Estimates for ideal, clean interfaces

Task: estimate the estimated r²SCAN+rVV10 result for Fe(110)/B-terminated MgB2(10−14) (remark: this method has passed no lab check, and failed one on pairs that react).
Answer: work of separation (WoS) 3.24 J m-2

Task: estimate the estimated r²SCAN+rVV10 result for cubic HoTl(110) grown on L12 NbRh3(111).
Answer: work of interfacial separation 3.5 J m-2

Q: What does estimated r²SCAN+rVV10 give for cubic YH2(110) grown on chalcopyrite MgGeP2(100) (remark: this method failed a lab check: work of separation)?
A: The work of interfacial separation is 2.05 J m-2.

Task: estimate the estimated r²SCAN+rVV10 result for hexagonal Zr3Al3C5(0001) grown on MAX-phase Ti2AlN(10-10).
Answer: work of interfacial separation 1.84 J m-2